Learned estimates of DFT results (not simulated directly).

Task: estimate the ML-DFT-r2SCAN result for monoclinic CeNa₂K₂O₄ (001) (C2/m).
Answer: specific surface energy 0.42 J/m2

Task: estimate the ML-r2SCAN+rVV10 result for monoclinic Au₂Li₅N₂ (C2/m).
Answer: E_form -0.43 eV/atom

Q: What does ML-DFT-r2SCAN give for orthorhombic PdSrBaSi₃ (101) (Fmmm)?
A: The work function φ is 3.09 eV.

Q: What does ML-DFT-r2SCAN give for triclinic C₁₁H₉ClN₄OS₂ (P1̄)?
A: The electron effective mass is 6.3 mₑ.